Learned estimates of DFT results for materials that may not exist.

With ML-r2SCAN+rVV10, we obtain for the Mo2C(010)/ZnSnAs2(110) interface (remark: this method failed a lab check) a W_sep of 2.54 J/m^2.